# ML estimates for real and hypothetical materials (not simulated directly)

## In0.1875Al0.8125As/Zn0.125Cd0.875S on In0.375Al0.625As(001)
ML-HSE06 + spin-orbit coupling results
remark: this method failed a lab check
electron barrier from the first layer into the second: -0.8 eV

## BaSeO$_{3}$(103) (space group P2$_{1}$/m)
ML-DFT-r2SCAN results
adsorption energy of NH3 by r2SCAN: -0.8 eV

## Ba$_{2}$SrCu$_{2}$ (space group P4/mbm)
ML-DFT-r2SCAN results
plasma frequency: 2.1 eV

## Al$_{x}$Ga$_{1-x}$N (x = 0.8125)/In$_{x}$Al$_{1-x}$N (x = 0.375), strained to GaN (0001)
ML-HSE06 + spin-orbit coupling results
remark: this method failed a lab check
hole barrier from the first layer into the second: -0.5 eV

## ZrFeSi2 (space group Cmce)
ML-DFT-r2SCAN results
mean linear thermal expansion at 300 K: 8 ppm/K

## LaRh$_{2}$(100)/InGaP$_{2}$(100) [zincblende (110)] interface
ML-r²SCAN+rVV10 with HSE06 band edges results
remark: this method failed a lab check
electron barrier: 1.0 eV

## monolayer BiOCl on Cd(0001)
ML-r²SCAN+rVV10 with HSE06 band edges results
remark: this method failed a lab check
electron barrier: -0.4 eV

## Ti$_{2}$Ga/GaSb(110)
ML-r²SCAN with HSE06 band edges results
remark: this method failed a lab check
electron barrier: 0.3 eV

## Sr$_{4}$AlIn$_{2}$GaO$_{10}$ (space group P2$_{1}$/c)
ML-DFT-HSE06 results
electronic permittivity: 3.5

## Ca$_{4}$C$_{3}$Se (space group P3m1)
ML-DFT-HSE06 results
estimated band gap: 0.0 eV

## La$_{2}$Ni$_{3}$/InAs(110)
ML-DFT-r2SCAN results
interface energy: -1.8 J/m²

## MoTe$_{2}$ monolayer supported on Tl(10$\bar{1}$0)
ML-r²SCAN+rVV10 results
unrelaxed work of separation: 0.4 J/m²

## ordered GaSb$_{0.5}$P$_{0.5}$ (space group P$\bar{4}$m2)
ML-r²SCAN+rVV10, quasi-harmonic to first order results
mean linear thermal expansion at 300 K by r2SCAN: 6 10⁻⁶/K

## Ag$_{2}$SbMo$_{3}$Te$_{8}$(301) (space group Pmma)
ML-r²SCAN+rVV10 results
surface energy: 0.6 J/m²

## RuZn$_{3}$/AlGaN$_{2}$(0001)
ML-r²SCAN with HSE06 band edges results
remark: this method failed a lab check
electron barrier: 1.9 eV

## Be$_{4}$Po$_{3}$Se(210) (space group P$\bar{4}$3m)
ML-r²SCAN+rVV10 results
surface energy: 0.7 J/m²